Rough figures, taken from calculations and perturbed at random

| Compound | Space group | System | Theory | Energy barrier for migration in at least the [1 2 0] direction [eV] |
|---|---|---|---|---|
| 4H-SiC | No. 186 | vacancy-mediated antimony diffusion on the silicon sublattice, -2 charge state, unpaired electrons: 1 | approximate DFT-HSE06 | 2.47 |